Within ML-r2SCAN+rVV10 with HSE06 band edges, the Ga2Te5(100)/InVO4(010) interface is found to have a valence offset (film less substrate) of 3.0 eV.

the SnF3(111)/Sb2Te3(0001) interface was studied in ML-r2SCAN+rVV10 with HSE06 band edges, where its valence offset (film less substrate) equals -2.4 eV.

the Cd2GeAs4(100)/InGaSb2(001) [zincblende (100)] interface was studied in ML-r2SCAN+rVV10 with HSE06 band edges, where its valence offset (film less substrate) equals -0.4 eV.

the Ta2O5(110)/MgF2(110) interface was studied in ML-r2SCAN+rVV10 with HSE06 band edges, where its valence offset (film less substrate) equals 3.2 eV.

P4/nmm CaHCl(001) on P213 OsSi(100) was studied in ML-r2SCAN+rVV10 with HSE06 band edges, where its valence offset (film less substrate) equals -2.9 eV.

Within ML-r2SCAN+rVV10 with HSE06 band edges, I4/mmm Sr2TiO4(001) on C2/m As2Te3(201) is found to have a valence offset (film less substrate) of -0.5 eV.

Within ML-r2SCAN+rVV10 with HSE06 band edges, the CsCuO(100)/Ge(111) interface, fit 3 is found to have a valence offset (film less substrate) of -1.0 eV.

the cubic GaN(110)/ZnGa2O4(100) interface was studied in ML-r2SCAN+rVV10 with HSE06 band edges, where its valence offset (film less substrate) equals 1.7 eV.

Within ML-r2SCAN+rVV10 with HSE06 band edges, the HfSiO4(110)/BaSnO3(100) interface, fit 3 is found to have a valence offset (film less substrate) of -0.9 eV.

Within ML-r2SCAN+rVV10 with HSE06 band edges, the Bi2Te3(0001)/AgCuS(100) interface is found to have a valence offset (film less substrate) of -0.5 eV.

Within ML-r2SCAN+rVV10 with HSE06 band edges, the AgLaOS(001)/rhombohedral LaAlO3(01-12) interface is found to have a valence offset (film less substrate) of 1.2 eV.

Within ML-r2SCAN+rVV10 with HSE06 band edges, the ZnGeAs2(101)/AlInAs2(100) [zincblende (110)] interface is found to have a valence offset (film less substrate) of 0.4 eV.

the Ar(111)/Si(110) interface, fit 2 was studied in ML-r2SCAN+rVV10 with HSE06 band edges, where its valence offset (film less substrate) equals -5.7 eV.

Within ML-r2SCAN+rVV10 with HSE06 band edges, the SrGd2O4(100)/Cu2HgSiSe4(010) interface (remark: 4f levels left out) is found to have a valence offset (film less substrate) of -0.8 eV.

the CaF2(111)/Ba4Sb2O(101) interface was studied in ML-r2SCAN+rVV10 with HSE06 band edges, where its valence offset (film less substrate) equals -6.8 eV.

Within ML-r2SCAN+rVV10 with HSE06 band edges, the CuBSe2(110)/rhombohedral Ga2O3(10-11) interface is found to have a valence offset (film less substrate) of 3.6 eV.

Within ML-r2SCAN+rVV10 with HSE06 band edges, the NaCl(110)/MgWO4(010) interface is found to have a valence offset (film less substrate) of 0.1 eV.

the Gd3NbO7(100)/LaOS(201) interface was studied in ML-r2SCAN+rVV10 with HSE06 band edges (remark: 4f levels left out), where its valence offset (film less substrate) equals -2.4 eV.

the SrHCl(001)/B(11-20) interface was studied in ML-r2SCAN+rVV10 with HSE06 band edges, where its valence offset (film less substrate) equals -3.4 eV.

Within ML-r2SCAN+rVV10 with HSE06 band edges, the CdCN2(11-20)/Sb2Te2Se(0001) interface is found to have a valence offset (film less substrate) of -0.4 eV.

Within ML-r2SCAN+rVV10 with HSE06 band edges, Ia-3d Y3Al5O12(110) on Fm-3m NaBr(100) is found to have a valence offset (film less substrate) of -0.3 eV.

the BaTiSi3O9(0001)/SrGd2O4(100) interface was studied in ML-r2SCAN+rVV10 with HSE06 band edges (remark: 4f levels left out), where its valence offset (film less substrate) equals -0.9 eV.

the WS2(0001)/SrGeO3(10-1) interface was studied in ML-r2SCAN+rVV10 with HSE06 band edges, where its valence offset (film less substrate) equals 2.8 eV.

I4/mmm Rb2CaH4(001) on P42/mmc PtS(101) was studied in ML-r2SCAN+rVV10 with HSE06 band edges, where its valence offset (film less substrate) equals -1.8 eV.